| compound | symmetry | system | method | remark | result |
|---|---|---|---|---|---|
| ErMn₂Nb₆Si₄Ni₂ | #38 | - | ML-r2SCAN, quasi-harmonic to first order | - | mean linear thermal expansion coefficient at 300 K from r2SCAN 8 ppm/°C |
| BaTa₁₂Cr₁₀Ru | #71 | (121) face | ML-r²SCAN | - | γ_surf 2.2 J/m2 |
| Ra₃Ti₈Pb₂₁O₄₈ | #1 | - | ML-r2SCAN+rVV10 | - | shear modulus G 39 GPa |
| amorphous Sb18Si20Se33S29 | - | - | ML-HSE06 | a learned potential made the glass | estimated energy gap excluding band tails 2.6 eV |
| C8H8CoN2O6 | P21/c | - | ML-r2SCAN+rVV10 | - | shear modulus G 13 GPa |
| HfPt₂O₆ | #136 | - | ML-HSE06 | - | estimated electronic band gap 2.3 eV |
| Er₈Os₅Mo₃ | #123 | - | ML-r²SCAN | - | formation energy from the elements -0.1 eV atom⁻¹ |
| UV₃₀C₃₀H | #148 | - | ML-r²SCAN | - | free-carrier plasma frequency 2.8 eV |